Learned estimates of DFT results for possibly hypothetical materials (not simulated directly)

[ML-r²SCAN+rVV10 with HSE06 band edges] I4/mcm Zr2Ni(101) on Cm AlGa3N4(010) [wurtzite (11-20)] (remark: this method failed a lab check): n-type SBH = 1.30 eV
[ML-DFT-r2SCAN] amorphous Si56Al44 oxide (remark: a learned potential made the glass): formation energy per atom (ΔE_f) = -2.98 eV per atom
[an ML model of the study of a defect (r²SCAN+rVV10, against HSE06's band edges)] AgAlI4 (space group P-42c, no. 112), sulfur substitutional on iodine (remark: further charges may be stable): ΔE_f of the defect at midgap under optimal growth conditions for its formation = 0.98 eV
[ML-r²SCAN+rVV10] glassy Ge–Te–Se (5 at.% Ge, 70 at.% Te and 25 at.% Se) (remark: a learned potential made the glass): modulus of elasticity in tension = 17.8 GPa
[ML-DFT-r2SCAN] CrMnSi2TeY2 (space group Pm, no. 6): estimated bandgap energy = 0.00 eV
[ML-DFT-r2SCAN] Al2CaNi (space group Cmcm, no. 63): formation energy = -0.49 eV per atom
[ML-DFT-r2SCAN] Cu5Ni5Sc2Y3 (space group Imma, no. 74): incompressibility = 113 GPa
[ML-DFT-PBEsol] Ge2LiTi (space group Fm-3m, no. 225), (110) slab: electron work function = 3.89 eV
[ML-DFT-r2SCAN] AgO32Sn8W7 (space group P1, no. 1): ε(0) = 38.5
[ML-r²SCAN with HSE06 band edges] ordered Hf0.5Ti0.5O2 (space group I4_1/a, no. 88), gallium substitutional on titanium (remark: further charges may be stable): (+1/0) donor level above the valence band = 0.71 eV
[ML-DFT-r2SCAN] Ag2MgS4Se (space group Imma, no. 74): bare plasma frequency ω_pl = 1.44 eV
[ML-r²SCAN+rVV10] In4Se3Y8 (space group C2/m, no. 12): formation energy = -1.14 eV per atom